Neural-network predictions (not first-principles results)

[ML-HSE] orthorhombic Cs₃AuSn₄ (Pmmn, no. 59): electronic permittivity = 8.7
[ML-HSE] LiCrS2 (R3m): electronic permittivity = 6.95
[ML-r²SCAN] orthorhombic AlSnTaO₆ (P2₁2₁2, no. 18): electronic permittivity = 4.25
[ML-r²SCAN] NaLuF4 (Pnma): electronic permittivity = 2.24
[ML-HSE] triclinic YP₅O₁₄ (P1, no. 1): electronic permittivity = 2.45
[ML-r²SCAN] orthorhombic CaMg₂Se₃ (Cmcm, no. 63): electronic permittivity = 5.15
[ML-HSE] rhombohedral Sr₃InRhO₆ (R-3c, no. 167): electronic permittivity = 4.17
[ML-r²SCAN] CdZn4Se5 (I-4): electronic permittivity by r2SCAN = 6.44
[ML-r²SCAN] rhombohedral KTaO₃ (R3c, no. 161): electronic permittivity by r2SCAN = 4.66
[ML-r²SCAN] rhombohedral TlLa₃O₆ (R-3, no. 148): electronic permittivity by r2SCAN = 4.39
[ML-r2SCAN and r2SCAN+rVV10] NH4SbO2 (P21/c): electronic permittivity = 3.55
[ML-r2SCAN+U+rVV10 and HSE06] AgCdAlTe3 (C2221): electronic permittivity = 7.20